Estimates from a network trained on simulations for real and hypothetical materials (not simulated directly).

1. LaYNbSe₃ in Immm: ML-r²SCAN+rVV10 absorption of a small sphere in water (700 to 1350 nm) 9.2 μm²/μm³